{"compound": "rhombohedral Al2Rh4MnSc (11-20) surface", "space_group": "No. 166", "method": "ML-r2SCAN", "specific surface energy [J/m^2]": 1.95}
{"compound": "orthorhombic CoYGe2", "space_group": "No. 63", "method": "ML-r2SCAN", "mean linear CTE at room temperature [10⁻⁶/K]": 10.7}
{"compound": "orthorhombic ZnRb2H4", "space_group": "No. 62", "system": "erbium substituting for zinc (ErZn)", "method": "ML-HSE06", "remark": "further charges may be stable; 4f levels left out", "(+/0) thermodynamic transition level above the valence band edge [eV]": 3.68}
{"compound": "a-SiO2-Al2O3-Ta2O5-MgO (26.8 mol% MgO, 18.1 mol% Al2O3 and 16.1 mol% Ta2O5, balance SiO2)", "method": "ML-r2SCAN", "remark": "a learned potential made the glass", "predicted bandgap with tail states [eV]": 3.98}
{"compound": "Li2ZnGe", "space_group": "F-43m", "method": "ML-r2SCAN", "bulk modulus B0 [GPa]": 57}
{"compound": "rhombohedral SnMg6Ca2P6", "space_group": "No. 148", "system": "neutral magnesium vacancy (VMg), Mg-rich limit", "method": "ML-r2SCAN", "defect formation energy [eV]": 3.13}
{"compound": "cubic AlMoZn2", "space_group": "No. 216", "system": "Mo–Zn antisite pair, charge: 0", "method": "ML-r2SCAN", "close anti-site pair energy [eV]": 1.45}
{"compound": "a-Te52As36Se12", "method": "ML-r2SCAN+rVV10", "remark": "a learned potential made the glass", "density [g/cm3]": 5.27}
{"compound": "Y2AgAu2", "space_group": "P4/mbm", "method": "ML-r2SCAN", "predicted E_gap [eV]": 0.00}
{"compound": "orthorhombic GaZnCuS3 (031) surface", "space_group": "No. 21", "method": "ML-r2SCAN", "specific surface energy [J/m^2]": 0.59}
{"compound": "tetragonal SnGaNi2La", "space_group": "No. 129", "method": "ML-r2SCAN", "plasma frequency ωp [eV]": 4.09}
{"compound": "cubic MoCuVSe4", "space_group": "No. 227", "method": "ML-r2SCAN", "formation enthalpy [eV per atom]": -0.61}
{"compound": "cubic HgMg3Te4", "space_group": "No. 215", "method": "ML-r2SCAN+rVV10", "remark": "without LO-TO splitting", "highest Γ-point phonon frequency [cm-1]": 267}
{"compound": "tetragonal Zn3MgS4", "space_group": "No. 121", "system": "Mg–Zn antisite pair, charge: 0", "method": "ML-r2SCAN", "close anti-site pair energy [eV]": -0.04}
{"compound": "monoclinic Mg2As2O7 (010) surface", "space_group": "No. 12", "system": "from the bulk band edges", "method": "ML-r2SCAN+U", "ionization potential [eV]": 7.57}
{"compound": "interface of Hg0.1875Zn0.6875Cd0.125Se with GaAsP (P content 6.25%), coherently strained to (110)-oriented GaAs", "method": "ML-HSE06 with spin–orbit coupling", "remark": "this method failed a lab check", "valence band lineup (first layer measured from the second layer) [eV]": -0.54}